{"compound": "C2H9GeNO", "space_group": "Pnma, no. 62", "method": "ML-HSE06", "high-frequency dielectric constant": 2.56}
{"compound": "Ga4Pb4GeS12", "space_group": "P-42_1c, no. 114", "system": "(110) facet", "method": "ML-r²SCAN", "specific surface energy [J/m²]": 0.35}
{"compound": "glassy hafnium-germanium-sulfur (13 at.% Hf, 29 at.% Ge and 58 at.% S)", "method": "ML-r2SCAN+rVV10", "remark": "a learned potential made the glass", "mass density ρ_m [g/cm^3]": 4.14}
{"compound": "Mn3CuO8", "space_group": "Cm, no. 8", "method": "ML-r²SCAN", "shear modulus G [GPa]": 62}
{"compound": "glassy Ga31.6Mg10.5O57.9", "method": "an ML model of a learned potential", "ρ_mass [g/cm^3]": 3.98}
{"compound": "RhYMg3O6", "space_group": "R-3c, no. 167", "system": "magnesium–yttrium anti-site defect pair, charge: 0", "method": "ML-r²SCAN", "site-exchange energy for two neighboring atoms [eV]": 0.64}
{"compound": "Mn4Te12Pd2Pt", "space_group": "Pmm2, no. 25", "method": "ML-r2SCAN+rVV10", "ΔH_f [eV per atom]": -0.35}
{"compound": "P-3m1 CaO2H2(0001) on Im-3m Ta(100)", "method": "ML-r2SCAN+rVV10", "remark": "this method failed a lab check", "work of separation [J/m²]": 1.27}
{"compound": "K6CdO4", "space_group": "P63mc", "system": "(10-10) surface", "method": "ML-r²SCAN", "IP [eV]": 1.82}
{"compound": "Dy2O3(110)/InPO4(112)", "method": "ML-r2SCAN+rVV10", "remark": "this method failed a lab check", "work of separation [J/m²]": 1.57}
{"compound": "HfGe2O6", "space_group": "P2_1/c, no. 14", "method": "ML-r²SCAN", "low-frequency dielectric constant": 12.0}
{"compound": "Cr3GaCN", "space_group": "P-3m1", "method": "ML-r²SCAN", "ΔH_f [eV per atom]": -0.28}
{"compound": "U2SrCs2O7", "space_group": "Pc, no. 7", "method": "ML-r2SCAN+U", "ΔH_f [eV per atom]": -3.12}
{"compound": "Li31ZnO(CN2)15(OH)", "space_group": "P-1, no. 2", "method": "ML-HSE06", "predicted E_g [eV]": 4.90}
{"compound": "glassy Zn33.3Ge11.1O55.6", "method": "ML-r2SCAN+rVV10", "remark": "a learned potential made the glass", "E_form [eV per atom]": -1.63}
{"compound": "WB2 on O-terminated diamond(110)", "method": "ML-r²SCAN", "interface energy per unit area [J/m²]": -0.61}
{"compound": "NbAgS3", "space_group": "R3c, no. 161", "method": "ML-PBEsol", "shear modulus G [GPa]": 18.9}
{"compound": "TiTa8Sn", "space_group": "R3m", "system": "(01-12) surface", "method": "ML-r²SCAN", "vacuum work function [eV]": 4.03}
{"compound": "YBaF5", "space_group": "P2_1/c, no. 14", "method": "ML-r²SCAN", "effective mass of a hole (m*_h) [m_0]": 12.2}
{"compound": "BiTlPaBO8", "space_group": "Pmm2, no. 25", "method": "ML-r²SCAN", "shear modulus G [GPa]": 52}
{"compound": "AuP2O6", "space_group": "C2/c, no. 15", "method": "ML-r2SCAN and HSE06", "low-frequency dielectric constant": 5.11}
{"compound": "In3Ac", "space_group": "Cmcm, no. 63", "system": "(150) facet", "method": "ML-r²SCAN", "vacuum work function [eV]": 3.59}
{"compound": "Ca3Au4Ge4", "space_group": "Immm", "system": "(114) surface", "method": "ML-r2SCAN+rVV10", "vacuum work function [eV]": 3.91}
{"compound": "SrTiO3(100) deposited on OsP2(101)", "method": "ML-r2SCAN+rVV10 with HSE06 band edges", "VBO (SrTiO3 − OsP2) [eV]": -2.36}
{"compound": "Pt3Sn(111) on Hf-ended SrHfO3(101) (orthorhombic perovskite structure)", "method": "ML-r2SCAN+rVV10", "remark": "this method failed a lab check", "work of separation [J/m²]": 1.37}
{"compound": "Ni2TmB2As", "space_group": "I4/mmm, no. 139", "method": "ML-r²SCAN", "shear modulus G [GPa]": 67}
{"compound": "Ti4Ba2O9F2", "space_group": "C2/m, no. 12", "method": "ML-r²SCAN", "electron band mass [m_0]": 2.57}
{"compound": "CuZn(110) deposited on BaO-terminated BaZrO3(001)", "method": "ML-r2SCAN+rVV10", "remark": "this method failed a lab check", "work of separation [J/m²]": 0.80}
{"compound": "NiCr(PO4)2", "space_group": "P21/m", "system": "(001) surface, from the bulk band edges", "method": "ML-r²SCAN", "IP [eV]": 7.84}
{"compound": "Tm3Mg2Ba", "space_group": "P6/mmm, no. 191", "method": "ML-r²SCAN", "K_0 [GPa]": 32.9}
{"compound": "V4In2NaKO14", "space_group": "P2_1, no. 4", "system": "(100) facet", "method": "ML-r²SCAN", "r²SCAN adsorption energy of H [eV]": -0.78}
{"compound": "MoTi2N4", "space_group": "P2/m, no. 10", "method": "ML-r²SCAN", "K_0 [GPa]": 260}